Approximate values: calculated results with some random noise added.

Modelling Cd in place of Al, Ga or In at the interface of In0.5Al0.5As on In0.5Ga0.5As(001) (0.72×10¹⁴ per cm²) with approximate r2SCAN meta-GGA, one finds that the energy of segregation to the interface from within In0.5Al0.5As is -0.1 eV.
Checked the approximate PBE0 E_bind (positive = bound) for V_{O}^{••} + V_{Sc}^{×} -> (V_{O}-V_{Sc})^{••} for a vacancy of O next to a vacancy of Sc in cubic Sc2O3 (Ia-3) (remark: the host may rearrange around v_O–v_Sc(+2)) and got 1.0 eV.
The approximate r2SCAN meta-GGA functional places the segregation energy per point defect for a Σ5(310) grain boundary in Ir with B in hole 1 and C in hole 2 at -1.80 eV.
The impurity energy difference (AlN bulk minus GaN bulk) obtained with approximate r2SCAN meta-GGA for the Zn-on-Al or Zn-on-Ga substitutional defect at the interface of AlN on (0001) GaN (2.85·10¹⁴ at./cm²) is about 0.35 eV.
The E_bind (positive = bound) for N_{O}^{×} + Si_{Ga}^{•} -> (N_{O}-Si_{Ga})^{•} for N on O's site next to Si on Ga's site in beta-Ga2O3 (C2/m), according to approximate HSE06 hybrid DFT, is about 0.04 eV.
The approximate HSE06 hybrid DFT result for the transition level (0/2-) above Ev of a selenium-site vacancy (VSe) in ZnSe (zinc selenide) (remark: at or just beyond a band edge in HSE06) is about 2.84 eV.
For a system consisting of 1L-W0.75Mo0.25Te2/1L-WSe2 (remark: this method failed a lab check: barrier for holes), the approximate r2SCAN+rVV10 with HSE06 band edges hole barrier from the bottom layer into the top layer is about -0.65 eV.
If you need the energy change on moving the impurity from the main interface site to a substitutional site in the silicon interior for Mg in place of Ge or Si at the interface of Si on Si0.75Ge0.25(001) (1.66×10¹⁴ per cm²) (remark: the alloy is an ordered stand-in), approximate r2SCAN meta-GGA gives about 0.2 eV.
In the case of gallium incorporated on the aluminum sublattice paired with hafnium incorporated on the aluminum sublattice (GaAl–HfAl) in AlN (aluminum nitride), the E_bind (positive = bound) for Ga_{Al}^{×} + Hf_{Al}^{×} -> (Ga_{Al}-Hf_{Al})^{×} from approximate PBE0 is about 0.13 eV.
What does approximate HSE06 hybrid DFT give for the E_bind (positive = bound) for neutral defects of chlorine incorporated on the selenium sublattice paired with a selenium-site vacancy (ClSe–VSe) in ZnSe (zinc selenide) (remark: the host may rearrange around Cl_Se–v_Se(0))? about 0.93 eV.
Applied to nitrogen incorporated on the arsenic sublattice paired with a gallium-site vacancy (NAs–VGa) in GaAs (gallium arsenide) (remark: v_Ga can rearrange into a lower defect), approximate HSE06 hybrid DFT gives the E_bind (positive = bound) for neutral defects as 0.3 eV.
Next is In on Hf's site next to interstitial Li in monoclinic HfO2 (P21/c), where approximate HSE06 hybrid DFT puts the metastable acceptor level (0/-) below Ec at 0.06 eV.
Entry for the Sn-on-Al or Sn-on-Ga substitutional defect at the interface of AlAs on (001) GaAs (1.56·10¹⁴ at./cm²): approximate HSE06 hybrid DFT impurity energy difference (AlAs bulk minus GaAs bulk) = 0.0 eV.
